compound, symmetry, functional, polaron mass for electrons [m0]
YHo3Se6, P21/m, ML-r2SCAN meta-GGA, 0.85
Ni4OF6, P42/nmc, ML-r2SCAN meta-GGA, 5.0